According to ML-r2SCAN+rVV10, Zn₃Hg₄Ge₉Te₄Se₁₂ in P3̄m1, No. 164 has a predicted Eg (with SOC) of 0.4 eV.